{"formula": "tetragonal SrGaZn₃", "sg": "No. 107", "xc": "ML-DFT-r2SCAN", "C33 [GPa]": 88}
{"formula": "monoclinic La₄GeSeS₂", "sg": "No. 10", "xc": "ML-r²SCAN+rVV10", "C33 [GPa]": 111}
{"formula": "monoclinic Mn₅Se₄", "sg": "No. 14", "xc": "ML-DFT-r2SCAN", "C33 [GPa]": 78}
{"formula": "trigonal Ti₂Zr₄CN", "sg": "No. 164", "xc": "ML-DFT-r2SCAN", "C33 [GPa]": 247}
{"formula": "triclinic Cu₃CrF₇", "sg": "No. 1", "xc": "ML-r²SCAN+U", "C33 [GPa]": 75}
{"formula": "Sc4MoWN8", "sg": "Pbcm", "xc": "ML-DFT-r2SCAN", "C33 [GPa]": 308}
{"formula": "hexagonal Dy₃HgCrS₇", "sg": "No. 173", "xc": "ML-DFT-r2SCAN", "C33 [GPa]": 115}
{"formula": "trigonal Hf₅ZrN₆", "sg": "No. 164", "xc": "ML-DFT-r2SCAN", "C33 [GPa]": 449}